Output of a DFT surrogate for possibly hypothetical materials

monoclinic MoO$_7$W$_2$ (P2$_1$/c, #14)
functional: ML-r²SCAN+U
shear-wave speed c$_s$: 3.47 km/s

orthorhombic GePdW (Cmcm, #63)
functional: ML-r²SCAN
shear-wave speed c$_s$: 2.24 km/s

O12H12Ag2N8Zn (P-421c)
functional: ML-r²SCAN+rVV10
shear-wave speed c$_s$: 1.90 km/s

monoclinic IrMgPm (P2$_1$/m, #11)
functional: ML-r²SCAN
shear-wave speed c$_s$: 1.93 km/s

orthorhombic H$_4$NO$_2$Sb (Aem2, #39)
functional: ML-r²SCAN+rVV10
shear-wave speed c$_s$: 2.03 km/s

MgLaCuGeSi2 (Fmmm)
functional: ML-r²SCAN
shear-wave speed c$_s$: 3.19 km/s

YMg7 (I4/mmm)
functional: ML-r²SCAN
shear-wave speed c$_s$: 3.01 km/s

monoclinic GePPdSnY (C2/m, #12)
functional: ML-r²SCAN
shear-wave speed c$_s$: 2.36 km/s

C₆H₁₃CdNO₉ (P2₁)
functional: ML-r²SCAN+rVV10
shear-wave speed c$_s$: 2.22 km/s

orthorhombic AuSbTe$_2$ (Cmmm, #65)
functional: ML-r²SCAN+rVV10
shear-wave speed c$_s$: 1.54 km/s

trigonal Al$_4$Ga$_2$O$_9$ (P$\bar{3}$c1, #165)
functional: ML-r²SCAN
shear-wave speed c$_s$: 5.38 km/s

triclinic Mn$_8$MoSc$_3$ (P1, #1)
functional: ML-r²SCAN
shear-wave speed c$_s$: 3.34 km/s

orthorhombic AuCa$_{14}$Pd$_{16}$Y (Pmm2, #25)
functional: ML-r²SCAN
shear-wave speed c$_s$: 2.00 km/s

cubic NiScZn$_2$ (F$\bar{4}$3m, #216)
functional: ML-r²SCAN
shear-wave speed c$_s$: 2.24 km/s

tetragonal AgCdInMgTe$_4$ (I$\bar{4}$, #82)
functional: ML-r²SCAN+rVV10
shear-wave speed c$_s$: 1.56 km/s

Sn2SbTe3 (P3m1)
functional: ML-r²SCAN+rVV10
shear-wave speed c$_s$: 1.48 km/s